{"compound": "MnZnNiGeO6", "space_group": "Pc", "method": "ML-r2SCAN+U", "spacing between the uppermost valence band and the next one of like spin [eV]": 0.00}
{"compound": "F4 Na1 Pd1", "space_group": "C2/m", "system": "temp. 300 K", "method": "ML-r²SCAN", "volumetric specific heat at constant volume [MJ/(m³ K)]": 2.6}
{"compound": "BaAg2GeTe3Se", "space_group": "P1", "method": "ML-r2SCAN+rVV10", "elastic stiffness constant C13 [GPa]": 23}
{"compound": "Pb14H12Co3N2O12", "space_group": "P-1", "system": "at 300 K", "method": "ML-r2SCAN+rVV10", "frequency below which phonons contribute 90% of κL [cm^-1]": 109}
{"compound": "Pa3SnGe2Cl6F12", "space_group": "P21/c", "method": "ML-r2SCAN+U shifted to the HSE06 gap", "refractive index along the c axis at 589 nm": 1.8}
{"compound": "KSc(CO3)2", "space_group": "C2/c", "method": "ML-HSE06", "predicted energy gap including spin-orbit interaction [eV]": 5.6}
{"compound": "AgCuAl2Se4", "space_group": "I-4", "method": "ML-r²SCAN", "hole effective mass along the c axis [m_0]": 1.1}
{"compound": "As2 Bi1 K1 O7", "space_group": "C2", "method": "ML-r2SCAN shifted to the HSE06 gap + spin-orbit coupling", "long-wavelength index of refraction": 1.9}
{"compound": "lutetium phosphate", "space_group": "P2₁", "method": "ML-r²SCAN", "predicted minimum direct band gap [eV]": 6.5}
{"compound": "C₃₀H₁₈As₆", "space_group": "P1̄", "method": "ML-r2SCAN+rVV10 shifted to the HSE06 gap", "ideal solar cell efficiency for a 0.5 μm thick absorber with direct absorption only [%]": 1}
{"compound": "Ba2 Pd2 Si2 Sr1", "space_group": "R3m", "method": "ML-r²SCAN", "interband imaginary permittivity ε″ at 0.75 eV": 24}
{"compound": "Cl6 H30 Sb36 Te3", "space_group": "R3̄", "method": "ML-r2SCAN+rVV10", "V/N [A^3/atom]": 23}